Estimates, from a fitted model

Columns: ML-estimated fundamental gap [electron volts]; ML-estimated volume modulus [GPa]; ML-estimated Debye temperature Θ_D [K]
Hf2Sb2O = 0.27 68 200
Li0.5Ca0.2Ge1.5Ga0.8N3 = 3.5 140 580
K2CeAg3Se4 (potassium cerium silver selenide) = 1.4 35 180
Li0.41Na0.59AsSe2 = 1.6 23 200
Hf0.8Zr0.2Tl2S3 (hafnium zirconium thallium sulfide) = 1.5 32 170
Mg0.12Ni0.88O = 3.9 190 620
Ca3CrAs3 (calcium chromium arsenide) = 0.62 55 290
AgGa5Te8 (space group P-42m) = 0.9 35 200
La3CuSiS7 (space group P63) = 2.6 68 300
Ba2.7Ca0.3GeO = 0.59 45 220
Cu0.99La0.01O (copper lanthanum oxide) = 1.3 120 350
ErBSe3O12 = 4.9 43 320
Cs2Ni0.98Co0.02S2O6 = 3.6 32 250
Nd0.96Gd0.04NO4 = 4.4 77 350
La0.1DyB0.9S2O = 3.0 71 300
BiTe0.96Tc0.04Br = 0.54 22 130
Zn0.9Be0.1Te (zinc beryllium telluride) = 2.5 53 230
BiSb4Se8 = 1.0 35 180
BaNaDySe3 (barium sodium dysprosium selenide) = 2.8 41 220
Bi2Zr1.9Sn0.1O7 (bismuth zirconium tin oxide) (space group Fm-3m) = 3.1 120 370
Ag0.555Na3.145NiTeO6 = 2.5 90 420
TmV2FeO8 (thulium vanadium iron oxide) (space group I41/amd) = 2.0 120 430
Y4Tl2Si3S13 = 2.8 42 260
K3Sm(SbS4)2 = 2.1 20 190
FeCl0.16I1.84 = 4.4 19 140
NaLi2LaCl6 (sodium lithium lanthanum chloride) = 6.8 28 260
La1.6Re0.4Ga0.33SbS5 = 1.2 53 250
NdPSe3 = 1.8 50 220
Mo0.3Cr0.7O3 (molybdenum chromium oxide) = 1.7 25 260
CsNdCdTe2.94Se0.06 = 1.8 19 140
Rb0.95Cs0.05YbO2 (space group R-3m) = 4.3 90 320
LiMnPS4 = 2.9 37 300